Estimates for ideal, clean interfaces

[estimated r2SCAN+rVV10] NiSi2(111) (fluorite structure) covered by Au(001) (remark: this method has passed no lab check, and failed one on pairs that react): work of separation = 2.51 J/m²
[estimated r2SCAN+rVV10] Zn(0001)/SiTe2(01-11): work of separation = 0.54 J/m²
[estimated r2SCAN+rVV10] HoHg(111)/NiSb(0001): work of separation = 3.12 J/m²
[estimated r2SCAN+rVV10] MnBi(10-10)/Li(111): work of separation = 1.59 J/m²
[estimated r2SCAN+rVV10] P-4m2 AlGaAs2(100) [zincblende (110)] on Pnma SrHfO3(010): work of separation = 1.36 J/m²
[estimated r2SCAN+rVV10] LiTaO3(10−10) (lithium niobate structure) covered by K(110) (remark: this method failed a lab check: a work of adhesion's change between two substrates): work of separation = 0.81 J/m²
[estimated r2SCAN+rVV10] YPd3(100)/CuPN2(101) (remark: this method failed a lab check: work of separation): work of separation = 3.13 J/m²
[estimated r2SCAN+rVV10] Fm-3m VH2(111) on Cmc21 Cs2Se3(110) (remark: this method failed a lab check: work of separation): work of separation = 0.7 J/m²
[estimated r2SCAN+rVV10] NbAs(103)/Ta2AlC(0001): work of separation = 3.82 J/m²
[estimated r2SCAN+rVV10] P4/mcc NbTe4(111) on P212121 BeO2H2(011) (remark: this method failed a lab check: work of separation): work of separation = 0.44 J/m²
[estimated r2SCAN+rVV10] Na2HgO2(001)/AgCoO2(0001): work of separation = 1.01 J/m²
[estimated r2SCAN+rVV10] NiSi(001)/PtSb(10-11): work of separation = 2.61 J/m²
[estimated r2SCAN+rVV10] Hf(10-10)/Pt(100): work of separation = 6.74 J/m²
[estimated r2SCAN+rVV10] Cmcm LaRh(001) on P63/mmc Sr(0001): work of separation = 1.41 J/m²
[estimated r2SCAN+rVV10] Au(100)/LaSe(100): work of separation = 1.98 J/m²
[estimated r2SCAN+rVV10] NbC(100)/ZrGe(110): work of separation = 1.97 J/m²
[estimated r2SCAN+rVV10] RuTe2(110)/CaSc2O4(001): work of separation = 0.75 J/m²
[estimated r2SCAN+rVV10] ZrRh3(100)/NiB(110): work of separation = 4.03 J/m²
[estimated r2SCAN+rVV10] Fd-3m MgCu2(111) on Pmna PdP2O6(010) (remark: this method failed a lab check: work of separation): work of separation = 1.4 J/m²
[estimated r2SCAN+rVV10] Tb(0001)/Hf3AlN(010): work of separation = 3.24 J/m²
[estimated r2SCAN+rVV10] Fd-3m LaPt2(100) on R-3m CaGa2As2(10-14) (remark: this method failed a lab check: work of separation): work of separation = 1.64 J/m²
[estimated r2SCAN+rVV10] HfO2(001) (tetragonal zirconia structure) covered by Ce(111) (remark: this method failed a lab check: a work of adhesion's change between two substrates): work of separation = 1.91 J/m²
[estimated r2SCAN+rVV10] Pm-3m TmMg(110) on R-3c LaCuO3(11-20): work of separation = 7.09 J/m²
[estimated r2SCAN+rVV10] Pt2B(0001)/ThRh3(100): work of separation = 3.88 J/m²
[estimated r2SCAN+rVV10] P-3m1 SrMg2Sb2(0001) on Fm-3m Li2O(111): work of separation = 0.6 J/m²
[estimated r2SCAN+rVV10] NdPt2(100)/SrO(100) (remark: this method failed a lab check: work of separation): work of separation = 1.28 J/m²
[estimated r2SCAN+rVV10] FePd(101)/Y2BiO2(001): work of separation = 2.82 J/m²
[estimated r2SCAN+rVV10] TiAl3(101)/Li2Te(110) (remark: this method failed a lab check: work of separation): work of separation = 0.87 J/m²
[estimated r2SCAN+rVV10] Al-ended Ti2AlC(0001) (211 MAX structure) covered by Mo(110) (remark: this method has passed no lab check, and failed one on pairs that react): work of separation = 4.54 J/m²
[estimated r2SCAN+rVV10] Mo2GaC(10-12)/Ag(110): work of separation = 2.16 J/m²
[estimated r2SCAN+rVV10] I4/mcm Fe2B(211) on Pna21 BeSiN2(010) (remark: this method failed a lab check: work of separation): work of separation = 2.23 J/m²
[estimated r2SCAN+rVV10] NiB(111)/TiSi(210): work of separation = 2.89 J/m²